Every entry in this file is a machine-learned estimate of what the listed functional would return, not a calculated or measured result. Some random noise has been added.

Checked the estimated r2SCAN+rVV10 interfacial work of separation (both surfaces relaxed, impurity retained by the one that binds it more strongly) for Sn(100) on Ga-ended 211 MAX-type Ti2GaC(0001) with an amount of O equivalent to 0.80 ML where the two meet (remark: this method has passed no lab check, and failed one on pairs that react) and got about 0.63 J/m2.
Entry for a single vanadium atom replacing Sn and one Cl atom in an interstitial position in adjacent positions in the SnO2 (P42/mnm) lattice (remark: all defects neutral): estimated HSE06 pair binding energy = 2.4 eV.
For W(110) on Ta-ended tungsten carbide-type TaN(0001) with 1.3e15 atoms/cm² of F where the two meet (remark: not checked against measurements), we find the estimated r2SCAN relaxed film-substrate work of separation to be about 0.4 J/m2.
Evaluating the work of separation after relaxation for Hf(0001) deposited over O impurities at 3.0e14 cm⁻² on Mo-ended Mo3Si(110) (A15 structure) (remark: this method has passed no lab check, and failed one on pairs that react) with estimated r2SCAN+rVV10 gives 3.55 J/m².
Result for Ir(111) in contact with Ru-ended caesium chloride-type RuSi(111) across an interface containing B at 11.4 atoms per nm² (remark: not checked against measurements), estimated r2SCAN level, film-substrate work of separation (including relaxation, with the impurity remaining on the surface where it is more stable): 3.9 J/m2.
For an interstitial Co atom next to an extra S atom between lattice sites in CaF2, the estimated HSE06 binding energy (drop in energy from two distant neutral defects to one neutral pair) is 5.91 eV.
Note that the estimated r2SCAN film-substrate work of separation (including relaxation, with the impurity remaining on the surface where it is more stable) for the Sn(100)/ReB2(11-20) (rhenium diboride structure) boundary decorated with 5.3 atoms/nm² of Cl (remark: not checked against measurements) is about 0.6 J/m².
The estimated r2SCAN+rVV10 functional places the interfacial work of separation for CuPd(110) on PdCoO2(01-12) (delafossite structure) with Si at 13.5 atoms per nm² trapped beneath the film (remark: this method has passed no lab check, and failed one on pairs that react) at about 2.7 J/m2.
Our estimated HSE06 estimate of the pair stabilization energy (energy saved by combining two neutral defects into a neutral complex) for zinc-blende ZnTe containing interstitial Cl and a single Pt atom replacing Zn as nearest neighbours is 2.2 eV.
In the case of the nearest-neighbour configuration of a vacant W site and Cr substituting for W in WS2 (P63/mmc) (remark: all defects neutral), the binding energy from estimated HSE06 is 0.1 eV.
Property: neutral-pair binding energy (positive when the pair is more stable than its separate neutral parts); system: the first-neighbour pair formed by one Ca atom in place of a host Si atom and substitutional N in Si (Fd-3m); estimated HSE06 value: about 2.9 eV.
Going by estimated r2SCAN+rVV10, the impurity-modified work of separation for NaTaO3(001) (orthorhombic perovskite structure) covered first with 4.7e14 atoms/cm² of N and then with Cr(110) (remark: this method failed a lab check: a work of adhesion's change between two substrates) should be 1.5 J/m².
If estimated r2SCAN is used for an interface between TaB2 and Si(001) containing the Cr interstitial (remark: an idealized interface), the resulting best-site segregation energy is -2.06 eV.
Turning to substitutional Nb on the Zn site as a nearest neighbour of substitutional Ge on the Zn site in ZnTe (F-43m), the estimated HSE06 binding energy (neutral pair relative to its separate neutral parts, positive if bound) amounts to 1.04 eV.
The estimated HSE06 value of the binding energy (drop in energy from two distant neutral defects to one neutral pair) for SiGe (F-43m) containing an interstitial Ag atom and Sn on the Si sublattice as nearest neighbours is about 0.3 eV.
Result for Al substituting for Sn immediately neighbouring Li substituting for Sn in SnO2 (P42/mnm), estimated HSE06 level, complex binding energy (sum of the two neutral formation energies minus that of the neutral pair): about 0.1 eV.
Note that the estimated HSE06 neutral-pair binding energy (positive when the pair is more stable than its separate neutral parts) for C occupying one Si site in the first coordination shell of Ni at a site normally held by Si in SiGe is 0.5 eV.
With estimated r2SCAN+rVV10, the separation energy per unit area (after relaxation, impurity kept on the side that minimizes the energy) for Pt(001) in contact with IrO2(100) (rutile structure) across an interface containing 1 ML of F (remark: this method has passed no lab check, and failed one on pairs that react) is 2.32 J/m2.
